Task: estimate the ML-r2SCAN result for Li<sub>5</sub>PuV<sub>6</sub>O<sub>15</sub> (space group C2/m, No. 12).
Answer: phonon free energy F<sub>ph</sub>(50 K) 69.8 meV atom⁻¹

Task: estimate the ML-r2SCAN+rVV10 result for BiTaTi4 (space group P-6m2).
Answer: phonon free energy F<sub>ph</sub>(50 K) 31.0 meV atom⁻¹